Estimated by a model fitted to DFT

| compound | theory | remark | work of separation [J/m²] |
|---|---|---|---|
| P63/mmc Na3P(0001) on P42/nmc ZrO2(001) | ML-predicted r2SCAN+rVV10 | - | 0.73 |
| Fm-3m Ag(111)/P-31m PbSb2O6(11-20) | ML-predicted r2SCAN+rVV10 | this method failed a lab check: work of separation | 1.11 |
| Pm-3m LaZn(111) on R-3m SmSI(0001) | ML-predicted r2SCAN+rVV10 | this method failed a lab check: work of separation | 0.95 |
| Pm-3n V3Si(100) on Pm-3m MgPd(110) | ML-predicted r2SCAN+rVV10 | - | 3.01 |
| Im-3m Li(100) on P63/mmc Dy(10-11) | ML-predicted r2SCAN+rVV10 | - | 1.3 |
| P63/mmc Tc(10-11)/P21/c MoO2(10-1) | ML-predicted r2SCAN+rVV10 | - | 3.31 |
| Pnma Sb2S3(100) on P4/nmm WO3(001) | ML-predicted r2SCAN+rVV10 | - | 0.21 |
| P21 Te2O5(100)/P63/mmc Sc2O2S(0001) | ML-predicted r2SCAN+rVV10 | - | 0.65 |
| Fm-3m InTe(111)/I4/mmm Gd2BiO2(101) | ML-predicted r2SCAN+rVV10 | - | 0.72 |
| P63/mmc NbSe2(0001)/R-3m TlBiTe2(0001) | ML-predicted r2SCAN+rVV10 | this method failed a lab check: work of separation | 0.39 |
| Imm2 Cu2SnTe3(010) on P4/mbm Nb3Si2(110) | ML-predicted r2SCAN+rVV10 | - | 2.41 |
| P21/m Pt6Si5(001)/P4/nmm ZrSiSe(001) | ML-predicted r2SCAN+rVV10 | - | 0.9 |
| Fm-3m Cu(111)/Fm-3m Rb2PbCl6(111) | ML-predicted r2SCAN+rVV10 | this method failed a lab check: work of separation | 1.52 |
| Al(001) on top of Sc2Si2O7(110) | ML-predicted r2SCAN+rVV10 | this method failed a lab check: a work of adhesion's change between two substrates | 0.65 |
| Pm-3m NiAl(110) on Im-3m Ta(100) | ML-predicted r2SCAN+rVV10 | - | 3.7 |
| P63/mmc Ru2B3(10-11)/P63/mmc Ti2GaN(0001) | ML-predicted r2SCAN+rVV10 | - | 5.71 |
| P-3m1 Sc2C(01-11)/P-6m2 LiPd(0001) | ML-predicted r2SCAN+rVV10 | - | 2.9 |
| Fd-3m La2Zr2O7(110)/Pnma LaFeO3(100) | ML-predicted r2SCAN+rVV10 | - | 1.02 |
| Sr(001) on top of PtSi(111) | ML-predicted r2SCAN+rVV10 | this method has passed no lab check, and failed one on pairs that react | 2.19 |
| P6/mmm YCu5(10-10)/P63/mmc Ti2GaN(0001) | ML-predicted r2SCAN+rVV10 | - | 3.66 |
| Pm-3m YAg(111)/P-3m1 SrMg2As2(10-11) | ML-predicted r2SCAN+rVV10 | this method failed a lab check: work of separation | 1.33 |
| Pm-3m LaPb3(100)/I4/m Nb21S8(100) | ML-predicted r2SCAN+rVV10 | - | 2.05 |
| Pnma Ni3B(010)/I4/mcm CsN3(101) | ML-predicted r2SCAN+rVV10 | this method failed a lab check: work of separation | 0.83 |
| P213 RuGe(100)/P42/mnm MgSb2O6(100) | ML-predicted r2SCAN+rVV10 | - | 1.63 |